Learned estimates of DFT results for real and hypothetical materials (not calculations):

Calculations on LaNdCuGe6Pt in P3m1 with ML-r²SCAN yield an ε2^inter(0.5 eV) of 64. Calculations on Ga2Ag15Sr2 in R-3m with ML-r²SCAN yield an ε2^inter(0.5 eV) of 135. With ML-r²SCAN+rVV10, we obtain for In4NaGeSb3 in P-43m an ε2^inter(0.5 eV) of 3.1. Calculations on LaAl2Ir in Pnma with ML-r²SCAN yield an ε2^inter(0.5 eV) of 46. With ML-r²SCAN, we obtain for Ga2Mn5Ge5 in C2/m an ε2^inter(0.5 eV) of 66. With ML-r²SCAN, we obtain for Ni2ZnMgSr in I-4m2 an ε2^inter(0.5 eV) of 56. With ML-r²SCAN, we obtain for Al4ZnRhSc2 in Amm2 an ε2^inter(0.5 eV) of 40. With ML-r²SCAN, we obtain for La2Co2SnGeC in Cm an ε2^inter(0.5 eV) of 35.